# Surrogate-model predictions for materials that may not exist (not simulated directly)

compound; method; remark; result
amorphous Si70Al22Ti8 oxynitride with 9% N; ML-r2SCAN; a learned potential made the glass; estimated band gap (tail states included) 2.65 eV
Ge44Se10Te46 glass; ML-r²SCAN+D3; a learned potential made the glass; estimated band gap excluding tail states 1.00 eV
Si0.66Ta0.34OxNy glass (N/(N+O) = 0.35); ML-HSE06; a learned potential made the glass; estimated band gap (tail states included) 3.28 eV
As26Ge27Se14Si33 glass; ML-HSE06; a learned potential made the glass; estimated band gap excluding tail states 1.76 eV